Read every value below as a machine-learned estimate of what the stated method would give, not as a calculation or measurement. Some random noise has been added.

Using ML-estimated HSE06, we find that the pairing energy (isolated neutral defects minus neutral pair, positive if bound) for an interstitial Au atom adjacent to an interstitial Nb atom in InGaAs2 (P-4m2) is 0.7 eV.
With ML-estimated r2SCAN, the best-site segregation energy (interface minus semiconductor interior) for the V3Ge/Si(001) interface with one As atom in place of a host Si atom (remark: an idealized interface) is about -0.40 eV.
What does ML-estimated HSE06 give for the neutral-pair binding energy (positive when the pair is more stable than its separate neutral parts) of the H_i defect in the first coordination shell of Na occupying one N site in Si2N2O (Cmc21)? 4.23 eV.
In this work, the separation energy per unit area (after relaxation, impurity kept on the side that minimizes the energy) for Rh(001) bonded to ThO2(111) (fluorite structure) with 12.0 H atoms per square nanometre in between (remark: not checked against measurements) at the ML-estimated r2SCAN level is about 0.54 J/m2.
The ML-estimated r2SCAN number for the solute segregation energy (energy with the dopant at its preferred interface site less that with it in the semiconductor) of the Sr/Si(111) heterointerface hosting interstitial Pd (remark: an idealized interface) is -1.8 eV.
